Approximate values: calculated results with some random noise added.

At the approximate r2SCAN+rVV10 with HSE06 band edges level, the conduction band discontinuity ΔE_c (positive if higher in the film) for the Ca2Si(001) [Pnma]/Ta2O5(100) [C2/c] interface is about -0.4 eV.
With the approximate r2SCAN+rVV10 with HSE06 band edges functional, the conduction band discontinuity ΔE_c (positive if higher in the film) for the SnO2(100) [P42/mnm]/InGaP2(100) [P-4m2] [zincblende (110)] interface works out to about -2.02 eV.
For the conduction band discontinuity ΔE_c (positive if higher in the film) for the Na2O(111) [Fm-3m]/SrTe(100) [Fm-3m] interface, the approximate r2SCAN+rVV10 with HSE06 band edges value is 0.2 eV.
For the GeTe(100) [Fm-3m]/KHgF3(100) [Pm-3m] interface, the conduction band discontinuity ΔE_c (positive if higher in the film) at the approximate r2SCAN+rVV10 with HSE06 band edges level of theory is about 0.55 eV.
Turning to the NaO(10-10) [P-62m]/YF3(010) [Pnma] interface, the approximate r2SCAN+rVV10 with HSE06 band edges conduction band discontinuity ΔE_c (positive if higher in the film) amounts to about -1.73 eV.
What does approximate r2SCAN+rVV10 with HSE06 band edges give for the conduction band discontinuity ΔE_c (positive if higher in the film) of the Ca3BN3(110) [P4/mmm]/HfS2(0001) [P-3m1] interface? 0.70 eV.
For the conduction band discontinuity ΔE_c (positive if higher in the film) for the SrCaSi(101) [Pnma]/Zr3GeO8(101) [I-42m] interface, the approximate r2SCAN+rVV10 with HSE06 band edges value is about -0.96 eV.
In the approximate r2SCAN+rVV10 with HSE06 band edges description of the MgSe2(100) [Pa-3]/SnTe(100) [Fm-3m] interface, the conduction band discontinuity ΔE_c (positive if higher in the film) is 1.0 eV.
Within the approximate r2SCAN+rVV10 with HSE06 band edges approximation, the conduction band discontinuity ΔE_c (positive if higher in the film) for the HfO2(100) [P42/nmc]/Y2O3(110) [Ia-3] interface takes the value about 1.03 eV.
For the PbSe(100) [Fm-3m]/HfO2(111) [Fm-3m] interface, the conduction band discontinuity ΔE_c (positive if higher in the film) expected from approximate r2SCAN+rVV10 with HSE06 band edges is about -2.26 eV.
Question: For Pm-3m Mg3NF3(100) on I-42d CuAlTe2(001), what is the conduction band discontinuity ΔE_c (positive if higher in the film) in approximate r2SCAN+rVV10 with HSE06 band edges? Answer: about 2.10 eV.
Our approximate r2SCAN+rVV10 with HSE06 band edges estimate of the conduction band discontinuity ΔE_c (positive if higher in the film) for R-3c IrF3(01-12) on P4/mbm RbAlF4(001) is about -6.36 eV.
Approximate r2SCAN+rVV10 with HSE06 band edges predicts the conduction band discontinuity ΔE_c (positive if higher in the film) for the Ag3AsS4(010) [Pmn21]/La2SiO5(10-1) [P21/c] interface to be -3.03 eV.
Q: What is the approximate r2SCAN+rVV10 with HSE06 band edges conduction band discontinuity ΔE_c (positive if higher in the film) for the GeSe(001) [Pnma]/Cu2GeSe3(010) [Cc] interface? A: about 1.2 eV.
Checked the approximate r2SCAN+rVV10 with HSE06 band edges conduction band discontinuity ΔE_c (positive if higher in the film) for Pnma SnS(100) on Fm-3m MgO(100) and got -3.45 eV.
